{"compound": "CsNa₃(NO₃)₄", "space_group": "P1̄, No. 2", "method": "ML-DFT-r2SCAN", "effective mass of electrons [mₑ]": 5.6}
{"compound": "TlPbLaF₆", "space_group": "P3, No. 143", "method": "ML-PBE0", "ion-clamped dielectric constant": 2.98}